A fitted model's guesses for materials that may not exist

[an ML model of the study of a defect (r2SCAN, against HSE06's band edges)] MoN2 [P6422], Nb on Mo's site (remark: further charges may be stable): defect formation energy E_f (E_F at midgap, most favorable chemical potentials) = 1.66 eV
[ML-r2SCAN+rVV10 with HSE06 band edges] Ti3C2Cl2 contact to single-layer MoTe2 (remark: this method failed a lab check): electron Schottky barrier = 0.88 eV
[ML-r2SCAN+rVV10] Pd2PS2 bilayer (remark: this method failed a lab check): work of separation = 0.429 J/m^2
[ML-r2SCAN+rVV10] amorphous Si84La16 oxynitride with 5% N (remark: a learned potential made the glass): Young's modulus = 72 GPa
[ML-r2SCAN+rVV10] C12H8N4NiO2 [P2_1/c, #14]: hole effective mass = 4.7 m_e
[ML-DFT (r2SCAN)] SiAlYON glass (26.9 at.% Si, 6.9 at.% Al, 2.5 at.% Y, 55.4 at.% O and 8.3 at.% N) (remark: a learned potential made the glass): formation energy per atom (ΔE_f) = -2.72 eV atom⁻¹
[ML-HSE06 + SOC] interface of In0.625Al0.25Ga0.125As with AlSb on a (001) AlAs0.375Sb0.625 substrate (remark: this method failed a lab check): conduction-band offset (AlSb minus In0.625Al0.25Ga0.125As) = 0.87 eV
[ML-r2SCAN+rVV10] CaGaFeSe4 [Ama2, #40], (1 0 0) surface: surface energy per unit area = 0.44 J/m^2
[ML-HSE06 + SOC] interface of Cd0.3125Hg0.6875S with InP0.25As0.75 on a (001) InP0.75Sb0.25 substrate (remark: this method failed a lab check): conduction-band offset (InAs0.75P0.25 minus Hg0.6875Cd0.3125S) = 0.39 eV
[ML-r2SCAN+rVV10 with HSE06 band edges] TaSe2 contact to single-layer PtTe2 (remark: this method failed a lab check): electron Schottky barrier = 0.98 eV
[ML-DFT (r2SCAN)] Zr2TiNi2 [P4/mbm]: ΔE_f = -0.30 eV atom⁻¹
[ML-HSE06 + SOC] interface of In0.8125Al0.1875As0.5P0.5 with Zn0.4375Cd0.5625S0.6875Te0.3125 on a (001) InP substrate (remark: this method failed a lab check): conduction-band offset (Zn0.4375Cd0.5625S0.6875Te0.3125 minus In0.8125Al0.1875As0.5P0.5) = 0.02 eV